Estimated by a model fitted to DFT

surrogate HSE06 run on monoclinic HfO2, Mo replacing a Hf atom beside a Lu_Hf substitution finished: energy lowering upon pairing, Lu_Hf(-1) + Mo_Hf(0) → Lu_Hf–Mo_Hf(-1) = 0.06 eV
estimated HSE06 run on wurtzite AlN (P63mc), complex of Li substituting for Al and the Al vacancy finished: binding energy with pair and constituents neutral = 1.26 eV
surrogate HSE06 run on bulk 2H-WS2, nearest-neighbor pair of lutetium in place of one tungsten atom and substitutional copper on the tungsten sublattice finished: stabilization energy of the pair in Cu_W(-2) + Lu_W(-1) → Cu_W–Lu_W(-3) = -0.54 eV
ML-estimated r2SCAN run on LiTaO3, diffusing Br interstitials with charge +1, rhombohedral finished: migration enthalpy = 1.05 eV
ML-estimated HSE06 run on Ge, F interstitial, q = +1, diamond-cubic finished: energy barrier for diffusion (excluding formation) = 1.64 eV
surrogate HSE06 run on rhombohedral LaAlO3, Sn_La substitutional defect directly beside C substituting for La finished: energy released by the reaction C_La(+3) + Sn_La(+1) → C_La–Sn_La(+4) = 0.53 eV
estimated HSE06 run on rutile SnO2, S-on-O substitution with Zn occupying one Sn site as its nearest neighbour (remark: shallow levels aren't counted) finished: thermodynamic charge transition level (0/-2) from the valence band = 2.26 eV
ML-HSE06 run on 4H-SiC, nearest-neighbour pair of substitutional As on the Si site and a single Mg atom replacing C (remark: shallow levels aren't counted) finished: thermodynamic charge transition level (+1/0) from the valence band = 1.03 eV
ML-HSE06 run on AlAs (F-43m), Si(As) diffusing via V(As) in the -1 charge state, zinc-blende finished: activation energy for migration = 2.62 eV
ML-HSE06 run on Cu2O (Pn-3m), interstitial N carrying total charge +1, cuprite finished: kinetic barrier to long-range diffusion = 1.38 eV
surrogate HSE06 run on wurtzite GaN, Y on Ga's site next to interstitial Ni (remark: shallow levels aren't counted) finished: +1/0 thermodynamic level below the CBM = 1.33 eV
ML-predicted HSE06 run on bulk 2H-MoS2, single Ti atom replacing Mo paired with an extra O atom between lattice sites at nearest-neighbour distance finished: binding energy for Ti_Mo(0) + O_i(0) → Ti_Mo–O_i(0) = 0.45 eV
ML-r2SCAN run on Al2O3, Ni(i) in the +3 charge state, corundum finished: activation energy for migration = 3.34 eV
ML-estimated HSE06 run on bulk 2H-WSe2, Ge_W-P_Se pair finished: binding energy (positive if they attract) (Ge_W(0) + P_Se(0) → Ge_W–P_Se(0)) = 0.16 eV
ML-HSE06 run on alpha-quartz GeO2 (P3121), nearest-neighbour configuration of I substituting for O and a single P atom replacing O finished: binding energy for I_O(+1) + P_O(+1) → I_O–P_O(+2) = 0.24 eV
estimated HSE06 run on α-quartz SiO2, complex of an empty Si lattice site and C occupying one O site at nearest-neighbour separation finished: binding energy for all-neutral constituents = 6.77 eV